Values estimated by a neural network (not simulated directly).

With ML-HSE06, we obtain for Ba7CdZr8O24 in I4mm a high-frequency polarizability α_∞ of 67 Å³ per formula unit.

Calculations on In(PoO3)F in P2_1/c with ML-HSE06 yield a high-frequency polarizability α_∞ of 9.9 Å³ per formula unit.